- FrBrCl in I4/mmm: ML-r²SCAN+rVV10 electron band mass 1.64 m_e
- monoclinic Ir16ZnSi15 in Cm: ML-r2SCAN meta-GGA bulk modulus B0 224 GPa
- amorphous Al30N58H12 (2.816 g/cc): ML-r²SCAN+rVV10 (remark: a learned potential made the glass) per-atom formation energy -0.92 eV/atom
- Gd3In3Sb2O14 in P21/c: ML-r2SCAN meta-GGA (remark: without LO-TO splitting) ω_max(Γ) 762 cm⁻¹
- orthorhombic Sr2Te5Br2(041) surface in Cmcm: ML-RPBE H adsorption energy (RPBE) 0.47 eV
- tetragonal BiMgAlS4 in P4/nnc: ML-r2SCAN meta-GGA electron band mass 0.44 m_e
- rhombohedral ZnSF2 in R3, at 300 K: ML-r2SCAN meta-GGA isotopically pure lattice thermal conductivity 1.07 W/mK
- monoclinic In3Sn4(001) surface in C2/m: ML-r2SCAN meta-GGA workfunction 4.12 eV
- LaPrS3 in Pnma, Pr migration by the vacancy mechanism, charge: 2, path: the easiest: ML-HSE06 on a learned potential's paths diffusion energy barrier 1.64 eV
- GaN channel with an a-Si0.6Sn0.4O2 dielectric: ML-r²SCAN with hybrid band edges (remark: a learned potential made the glass; this method failed a lab check) conduction band offset (Si0.6Sn0.4O2 relative to GaN) 0.70 eV
- tetragonal Mg2Co2H in P4/mmm: ML-r2SCAN meta-GGA G-modulus 57 GPa
- NbO on ZnSe(001): ML-r²SCAN with HSE06 band edges (remark: this method failed a lab check) electron injection barrier 1.25 eV
- Re3Fe/a-ZrO2: ML-r2SCAN meta-GGA (remark: a learned potential made the glass; this method failed a lab check) eWF 4.28 eV
- Cu3PtGe4 in Pm: ML-r2SCAN meta-GGA G-modulus 46.9 GPa
- Ca2ZnBi3F15 in C2/c: ML-HSE06 hybrid DFT electronic dielectric constant 2.69
- MgSrSe2 in P-4m2: ML-r²SCAN+rVV10 electron band mass 0.31 m_e
- BaCd2V2O8 in P21/m, (001) surface: ML-r²SCAN+U valence band maximum below the vacuum level 6.64 eV
- tetragonal Lu3Zn12Ag3BPt4 in I4/mmm: ML-r2SCAN meta-GGA room-temperature resistivity 26.4 μΩ-cm
- orthorhombic Ta2NbBi2Te5Se7(101) surface in Imm2: ML-r2SCAN meta-GGA surface energy σ 0.15 J m-2
- cubic K24Mg3SnCl32 in Pm-3m: ML-HSEsol E_f -2.09 eV/atom
- crystalline MgNb on amorphous ZrO2: ML-r2SCAN meta-GGA (remark: a learned potential made the glass; this method failed a lab check) eWF 3.52 eV
- Hg6Ge2O7 in C2/m, (001) surface: ML-r2SCAN meta-GGA valence band maximum below the vacuum level 6.27 eV
- GeO2 in Pnma, (210) surface: ML-r2SCAN meta-GGA valence band maximum below the vacuum level 8.26 eV
- Si(110) with a Ti3Ir overlayer, with Al segregated at the interface: ML-r2SCAN meta-GGA interfacial energy per unit area (γ_int) 0.01 J m-2
- Ga7AlP8 in F-43m, Cd on Al's site: an ML model of the study of a defect (r²SCAN, against HSE06's band edges) (remark: further charges may be stable) mid-gap defect formation energy in the most favourable chemical-potential limit 0.49 eV
- tetragonal TaAl3Sn9Pt3C4 in P4/mmm: ML-r2SCAN meta-GGA E_f -0.10 eV/atom
- interface between Pt(001) and YAlO3(001): ML-r²SCAN+rVV10 with HSE06 band edges electron injection barrier 4.24 eV
- BiSbPt10Se4 in P42/mcm: ML-r2SCAN meta-GGA G-modulus 24.9 GPa
- crystalline MoTa/a-HfSiO4, with 2 O/nm² at the interface: ML-r2SCAN meta-GGA (remark: a learned potential made the glass; this method failed a lab check) eWF 4.26 eV
- monoclinic Zn4V2O9 in P21, Zn-on-vanadium antisite (Zn_{V}), in the growth that favours it most: ML-r²SCAN with HSE06 band edges (remark: further charges may be stable) formation energy for EF in the middle of the band gap 3.88 eV
- ZrHf15As8 in Imm2: ML-r2SCAN meta-GGA predicted band gap 0.00 eV
- Y2HfO6 in P42/mnm: ML-r²SCAN, quasi-harmonic to first order average linear CTE at 300 K (r2SCAN) 3.2 ppm/°C